ML estimates for real and hypothetical materials

We ran ML-DFT-r2SCAN on W2C [P-31m] and found that its electron-phonon resistivity at 300 K is 50 micro-ohm cm.
When LaAu₅S₄ [P1̄, No. 2] is calculated with ML-DD-RSH-CAM with spin-orbit coupling, the predicted Eg is 1.8 eV.
When glassy SiO₂–Al₂O₃–HfO₂ (60 mol% SiO₂, 17.6 mol% Al₂O₃, 22.4 mol% HfO₂) is calculated with ML-r²SCAN+rVV10 (remark: a learned potential made the glass), the Young's modulus of elasticity is 90 GPa.
We ran ML-DFT-r2SCAN on InSiAsSe [R3m, No. 160] (for T = 300 K) and found that its isotope-pure lattice thermal conductivity (LTC) is 18 W/m·K.